Approximate values from a learned model for real and hypothetical materials (not first-principles results)

formula	space group	functional	Abbe number (νd)
AcPbCsCl6	P-31c, no. 163	ML-r²SCAN+rVV10 shifted to the HSE06 gap	32.3